Machine-learning estimates, not calculations

| Formula | Method | Remark | Result |
|---|---|---|---|
| orthorhombic ZrSi(001) on top of D019 Ti₃Al(0001) | surrogate r2SCAN+rVV10 | - | separation work 3.56 J/m² |
| P63/mmc Zr(0001) on P-3m1 BaMg2P2(0001) | surrogate r2SCAN+rVV10 | this method failed a lab check: work of separation | separation work 1.64 J/m² |
| hexagonal BaAg₅(112̄1) on top of orthorhombic Si₂N₂O(110) | surrogate r2SCAN+rVV10 | this method failed a lab check: work of separation | separation work 1.75 J/m² |
| Al₃Sc(111) in contact with Ti-terminated CaTiO₃(010) | surrogate r2SCAN+rVV10 | this method failed a lab check: a work of adhesion's change between two substrates | ideal work of separation (W_sep) 1.56 J/m² |
| orthorhombic PtSi(101) on top of full-Heusler Co₂FeAl(111) | surrogate r2SCAN+rVV10 | - | separation work 4.47 J/m² |
| cubic V₃Ge(110) on top of tetragonal Ag₂BaGeS₄(001) | surrogate r2SCAN+rVV10 | this method failed a lab check: work of separation | separation work 2.93 J/m² |
| Os(0001) in contact with LaAlO₃(101̄0) | surrogate r2SCAN+rVV10 | this method failed a lab check: a work of adhesion's change between two substrates | ideal work of separation (W_sep) 1.22 J/m² |
| P63/mmc BaAgSb(0001) on F-43m ZnTe(111)A | surrogate r2SCAN+rVV10 | - | separation work 0.37 J/m² |
| orthorhombic ZnGeN₂(100) on top of antifluorite Na₂O(111) | surrogate r2SCAN+rVV10 | - | separation work 1.09 J/m² |
| tetragonal SnO(001) on top of orthorhombic Cd₂GeAs₄(001) | surrogate r2SCAN+rVV10 | - | separation work 0.34 J/m² |
| orthorhombic Ba₃P₄(010) on top of trigonal La₂O₂S(011̄1) | surrogate r2SCAN+rVV10 | - | separation work 0.64 J/m² |
| cubic HfB₁₂(110) on top of orthorhombic NaAlF₄(010) | surrogate r2SCAN+rVV10 | this method failed a lab check: work of separation | separation work 0.91 J/m² |
| tetragonal ZrAl₃(001) on top of cubic NaBr(100) | surrogate r2SCAN+rVV10 | this method failed a lab check: work of separation | separation work 0.62 J/m² |
| orthorhombic Ca₂Si(001) on top of orthorhombic SrV₂O₆(001) | surrogate r2SCAN+rVV10 | - | separation work 1.12 J/m² |
| Hf(0001) in contact with SrMoO₄(001) | surrogate r2SCAN+rVV10 | this method failed a lab check: a work of adhesion's change between two substrates | ideal work of separation (W_sep) 2.26 J/m² |
| rhombohedral PdCoO₂(0001) on top of tetragonal Mo₅Si₃(100) | surrogate r2SCAN+rVV10 | - | separation work 5.32 J/m² |